Estimates from a network trained on simulations for real and hypothetical materials:

We ran ML-r²SCAN on Rh₃IrPd₄ (I4/mmm) and found that its mean acoustic wave velocity is 3.02 km/s.
We ran ML-r2SCAN+U+rVV10 on C20H28MgNa2O26 (C2/m) and found that its C66 is 10.0 GPa.
We ran ML-HSE06 on SbInO₃ (R-3) and found that its reflectance in the transparent region below the gap is 0.110.
We ran ML-r²SCAN on CaW₂Mg₄ (Pmmm) and found that its C12 is 46 GPa.
When La₂Ni₄RhGe₃ (P-4m2) is calculated with ML-r²SCAN, the electron spin polarisation at εF is -14 %.
We ran ML-r²SCAN on Ca5Rh6As (R3m) and found that its bulk resistivity times mean free path along the axis where the product is largest is 30.7 ×10⁻¹⁶ Ω m².
When glassy Zr₀.₇₈Nb₀.₁₃Mg₀.₀₉O₁.₉₇₅ is calculated with ML-r2SCAN+rVV10 (remark: a learned potential made the glass), the average bond length is 2.107 Å.
When Cs₂UOAt₅ (I4mm) is calculated with ML-r2SCAN+U shifted to the HSE06 gap, the long-wavelength index of refraction is 2.09.
When Naᵢ in Rb₃NaU₃S₈ (R-3m) (in the growth that favours it most) is calculated with ML-r2SCAN+rVV10 with HSE06 band edges (remark: further charges may be stable), the formation energy at the VBM for charge state 0 is 1.10 eV.
We ran ML-r²SCAN on ReCo2Hf (I-4m2) and found that its unsigned degree of spin polarisation at EF is 2.4 %.
We ran ML-r²SCAN on Ac2ScTaO7 (Imma) (at 300 K) and found that its median mean free path Λ of thermal energy carriers is 9.0 nm.
When Pd₄Zn (Immm) is calculated with ML-r²SCAN, the R at λ = 633 nm is 66.0 %.
When Al₅Cu₃Ni₂O₁₅ (P2₁/c) is calculated with ML-r2SCAN+U, the energy difference from the first conduction band to the next with the same spin is 0.01 eV.
We ran ML-r²SCAN on Y₂Ru₃RhGa₄ (P-4m2) and found that its interband part of Im ε(ω) at a photon energy of 0.75 eV is 51.1.
When RaFeAsF (P4/nmm) is calculated with ML-r2SCAN and PBEsol+U, the frequency of the most intense IR-active phonon is 206 cm^-1.
When In₄SnO₇ (Pmn2₁) is calculated with ML-r²SCAN, the theoretical density is 6.16 g/cm^3.